These notes report only estimates from a machine-learned model of what the named methods would give, not calculations or measurements. Some random noise has been added.

If you need the binding energy (positive if they attract) (between neutral defects) for Cl on S's site next to Te on S's site in 2H-WS2 (P63/mmc), ML-estimated hybrid DFT (HSE06) gives about 0.0 eV.
For P on O's site next to interstitial Nb in wurtzite ZnO (P63mc), the E_bind (positive means attraction) for neutral defects at the ML-estimated hybrid DFT (HSE06) level of theory is 2.6 eV.
Property: binding energy (positive if they attract) (between neutral defects); system: fluorine at an interstitial site next to vanadium at an interstitial site in cubic zinc telluride; ML-estimated hybrid DFT (HSE06) value: 2.32 eV.
With exchange and correlation described by ML-estimated hybrid DFT (HSE06), the E_bind (energy released on pairing) for neutral defects for Co on In's site next to Ge on In's site in zinc-blende InP (F-43m) is about 0.3 eV.
Method: ML-estimated hybrid DFT (HSE06); property: binding energy (positive if they attract) (between neutral defects); structure: the Mo_i–N_i center in bromellite (beryllium oxide); value: 6.2 eV.
At the ML-estimated hybrid DFT (HSE06) level, the complex binding energy for neutral defects (positive = bound) for the Te_C–Mg_Si pair in 4H-SiC is about 4.2 eV.
Within ML-estimated hybrid DFT (HSE06), the E_bind (neutral defects, positive if bound) for the Ba_B-Ag_i associate in h-BN (P6_3/mmc) comes to about 5.4 eV.
